Predictions of a model fitted to DFT for real and hypothetical materials (not calculations)

| compound | symmetry | system | method | remark | result |
|---|---|---|---|---|---|
| AlTa/a-HfO2 | - | - | ML-r²SCAN | a learned potential made the glass | unrelaxed work of separation 2.2 J/m² |
| BiMnGeO5 | C2/c | oxygen vacancy hopping, ion charge: -2, path: the easiest | ML-r2SCAN+U on a learned potential's paths | - | migration energy barrier 0.7 eV |
| Cs2RbTa2SbO9 | P212121 | - | ML-r2SCAN+rVV10 | - | me* 0.6 m_e |
| Ca4P6O19 | P-1 | La_Ca, in the growth that favours it most | ML-r2SCAN with HSE06 band edges | further charges may be stable | defect formation energy at mid-gap 0.5 eV |